These calculated values have been blurred a little, so none is exact

According to approximate HSE06, the Mg_Si-O_N complex in beta-Si3N4 in P63/m has a binding energy for Mg_Si (q = 0) + O_N (q = +1) ⇌ (Mg_Si-O_N) (q = +1) (isolated defects minus complex) of 1.12 eV. At the approximate HSE06 level, the P_Si-H_i complex in α-quartz SiO2 in P3221 shows a binding energy for Fermi energy at mid-gap (isolated defects minus complex) of -0.54 eV. At the approximate HSE06 level, C on S's site next to Cl on S's site in 2H-MoS2 in P63/mmc shows a binding energy for neutral defects (isolated defects minus complex) of 0.63 eV. According to approximate HSE06, the Mn_Ga-v_Ga complex in wurtzite GaN in P63mc has a binding energy for Mn_Ga (q = 0) + v_Ga (q = -1) ⇌ (Mn_Ga-v_Ga) (q = -1) (isolated defects minus complex) of 1.15 eV. According to approximate HSE06, Sn on In's site next to Sn on In's site in CuAu-I ordered InGaAs2 in P-4m2 (an ordered alloy) (remark: Sn_In–Sn_In(+2) can rearrange into a lower defect) has a binding energy for Fermi energy at the valence band edge (isolated defects minus complex) of -0.07 eV. At the approximate HSE06 level, the N_Se-v_W complex in 2H-WSe2 (remark: N_Se–v_W(0) is lower with its parts further apart) shows a binding energy for Fermi energy at the valence band edge (isolated defects minus complex) of -0.23 eV. At the approximate HSE06 level, the F_O-H_i complex in monoclinic Ga2O3 shows a binding energy for Fermi energy at the conduction band edge (isolated defects minus complex) of 0.33 eV. At the approximate HSE06 level, the Ga_As-v_As complex in cubic GaAs (remark: Ga_As–v_As can rearrange into a lower defect; v_As can rearrange into a lower defect) shows a binding energy for Ga_As (q = -2) + v_As (q = +1) ⇌ (Ga_As-v_As) (q = -1) (isolated defects minus complex) of 0.84 eV. According to approximate HSE06, the C_O-C_O complex in baddeleyite-type HfO2 (remark: C_O–C_O(+8) may not be converged; the host may rearrange around C_O–C_O(+8); the host may rearrange around C_O(+6); C_O(+6) may not be converged; a level of C_O–C_O may be missing) has a binding energy for Fermi level at the host's own trapped hole's level (isolated defects minus complex) of -10.28 eV. At the approximate HSE06 level, the Mg_Zn-v_Ga complex in InGaZnO4 in P2/m (ordered alloy structure) (remark: the host may rearrange around Mg_Zn–v_Ga(0); the host may rearrange around v_Ga(0); v_Ga can rearrange into a lower defect) shows a binding energy for Mg_Zn (q = 0) + v_Ga (q = 0) ⇌ (Mg_Zn-v_Ga) (q = 0) (isolated defects minus complex) of 0.03 eV. According to approximate HSE06, the B_Si-v_N complex in sinoite (Si2N2O) (remark: B_Si–v_N(+2) can rearrange into a lower defect; B_Si–v_N can rearrange into a lower defect; v_N can rearrange into a lower defect) has a binding energy for B_Si (q = +1) + v_N (q = +1) ⇌ (B_Si-v_N) (q = +2) (isolated defects minus complex) of 3.71 eV. According to approximate HSE06, B on Mg's site next to F on O's site in MgO in Fm-3m (remark: B_Mg–F_O can rearrange into a lower defect) has a binding energy for neutral defects (isolated defects minus complex) of 1.69 eV. At the approximate HSE06 level, the C_O-W_Hf complex in HfZrO4 in Pc (ordered alloy structure) shows a binding energy for C_O (q = -2) + W_Hf (q = +2) ⇌ (C_O-W_Hf) (q = 0) (isolated defects minus complex) of 2.99 eV. At the approximate HSE06 level, the O_S-O_S complex in 2H-WS2 shows a binding energy for Fermi energy at the valence band edge (isolated defects minus complex) of 0.39 eV. According to approximate HSE06, Al on Si's site next to a vacancy of O in HfSiO4 in I41/amd has a binding energy for Al_Si (q = -1) + v_O (q = -2) ⇌ (Al_Si-v_O) (q = -3) (isolated defects minus complex) of -1.53 eV. At the approximate HSE06 level, the Bi_Ge-Ga_Ge complex in diamond-cubic Ge in Fd-3m shows a binding energy for Bi_Ge (q = +1) + Ga_Ge (q = -1) ⇌ (Bi_Ge-Ga_Ge) (q = 0) (isolated defects minus complex) of 0.24 eV.